Estimates, from a fitted model

Columns: ML-estimated incompressibility [GPa]; ML-estimated Debye temperature [kelvin]; ML-estimated formation energy [eV/atom]; ML-estimated coefficient of thermal conductivity [W/(m K)]
SCrO₄: 61 527 -1.83 6.0
LuZnAu₂: 120 173 -0.66 28
IrSb₂.₈Ge₀.₂Ni₀.₀₀₄: 110 263 -0.36 5.7
Be₂Hg₂H₂S₂O₁₁: 56 313 -1.57 1.6
As₄Ge₂₄: 62 320 0.02 3.7
CeSiGa: 90 367 -0.72 3.1
LiBSi₃O₈: 80 674 -2.99 3.1
In4Ga6O15: 190 506 -2.13 12